Q: What does ML-r2SCAN meta-GGA give for Ba3Gd4O15Rh3Sm (C2/m, no. 12)?
A: The electron polaron effective mass is 5 m₀.

Q: What does ML-r2SCAN+rVV10 and r2SCAN give for Sr2AuBi (Fm-3m)?
A: The electron polaron effective mass is 0.14 m₀.

Task: estimate the ML-r2SCAN meta-GGA result for Na2PtO2 (Cmc21).
Answer: electron polaron effective mass 2.7 m₀

Q: What does ML-r2SCAN meta-GGA give for Ba3Br3F6In (P63/m, no. 176)?
A: The electron polaron effective mass is 1.7 m₀.

Q: What does ML-r2SCAN meta-GGA give for LaN5Zr3 (P212121, no. 19)?
A: The electron polaron effective mass is 0.7 m₀.

Task: estimate the ML-r2SCAN meta-GGA result for CaCdS5Y2 (I4/mcm, no. 140).
Answer: electron polaron effective mass 0.9 m₀

Task: estimate the ML-r2SCAN meta-GGA result for ErOBr (P4/nmm).
Answer: electron polaron effective mass 1.8 m₀

Task: estimate the ML-r2SCAN meta-GGA result for HfInLiS4 (Imma, no. 74).
Answer: electron polaron effective mass 0.6 m₀